- Zr$_{2}$HfN$_{4}$ (Pnma): ML-r²SCAN estimated energy band gap 0.54 eV